Estimates for ideal, clean interfaces

tetragonal FePt(001)/tetragonal MoO2(100)
functional: estimated r2SCAN+rVV10
W_sep: 2.54 J/m²

P4/nmm Ta2Se(001) on I4/mcm Hf2Si(001)
functional: estimated r2SCAN+rVV10
W_sep: 2 J/m²

orthorhombic RuSb2(010)/rhombohedral Th3N4(0001)
functional: estimated r2SCAN+rVV10
W_sep: 1.15 J/m²

cubic TaN(100)/hexagonal WB2(0001)
functional: estimated r2SCAN+rVV10
W_sep: 4.08 J/m²

P63/mmc Zr(10-10) on Immm RbO(011)
functional: estimated r2SCAN+rVV10
remark: this method failed a lab check: work of separation
W_sep: 0.72 J/m²

tetragonal BaSe3(001)/cubic BaS(100)
functional: estimated r2SCAN+rVV10
W_sep: 0.37 J/m²

tetragonal TiAlN2(110) [rock salt (100)]/orthorhombic SiSe2(010)
functional: estimated r2SCAN+rVV10
remark: this method failed a lab check: work of separation
W_sep: 0.53 J/m²

cubic NdB6(111)/rhombohedral NaBiO3(0001)
functional: estimated r2SCAN+rVV10
remark: this method failed a lab check: work of separation
W_sep: 2.88 J/m²

tetragonal Pt3Ge(211)/CrSi2-type NbGe2(10-11)
functional: estimated r2SCAN+rVV10
W_sep: 3.22 J/m²

cubic CuI(110)/t-HfO2(001)
functional: estimated r2SCAN+rVV10
W_sep: 0.24 J/m²

P21/c MoO2(10-1) on I4/mmm NbPd3(101)
functional: estimated r2SCAN+rVV10
W_sep: 3.06 J/m²

hexagonal WC(10-10)/inverse perovskite Ti3AlN(110)
functional: estimated r2SCAN+rVV10
W_sep: 5.29 J/m²

cubic SrMg(110)/rhombohedral RbTmS2(10-14)
functional: estimated r2SCAN+rVV10
remark: this method failed a lab check: work of separation
W_sep: 1.05 J/m²

B3 AlSb(100)/monoclinic ZrS3(001)
functional: estimated r2SCAN+rVV10
W_sep: 0.33 J/m²

polar orthorhombic ZrO2(100)/sillenite-type Bi12GeO20(100)
functional: estimated r2SCAN+rVV10
W_sep: 1.56 J/m²

hexagonal Hf3Al3C5(0001)/tetragonal Ti3Ge(101)
functional: estimated r2SCAN+rVV10
W_sep: 2.81 J/m²

P4/mmm TaRu(111) on I4/mmm Pt2Si(101)
functional: estimated r2SCAN+rVV10
W_sep: 3.78 J/m²

Pm-3m HoMg(110) on P63/mmc Mg(10-10)
functional: estimated r2SCAN+rVV10
W_sep: 1.65 J/m²

P6222 NbGe2(10-11) on R-3c NaNO3(10-14)
functional: estimated r2SCAN+rVV10
remark: this method failed a lab check: work of separation
W_sep: 0.64 J/m²

tetragonal Si3Ge(110) [diamond structure (100)]/tetragonal WO3(001)
functional: estimated r2SCAN+rVV10
W_sep: 1.72 J/m²

rhombohedral Pd20Te7(01-12)/orthorhombic BaZnOS(010)
functional: estimated r2SCAN+rVV10
remark: this method failed a lab check: work of separation
W_sep: 0.85 J/m²

trigonal Ag2F(01-11)/rhombohedral CuFeO2(01-12)
functional: estimated r2SCAN+rVV10
remark: this method failed a lab check: work of separation
W_sep: 1.63 J/m²

Im-3m Mo(110) on R-3 CaPtF6(01-12)
functional: estimated r2SCAN+rVV10
remark: this method failed a lab check: work of separation
W_sep: 2.93 J/m²

P6/mmm TiB2(0001) on Fd-3m Ge(111)
functional: estimated r2SCAN+rVV10
remark: this method failed a lab check: work of separation
W_sep: 3.49 J/m²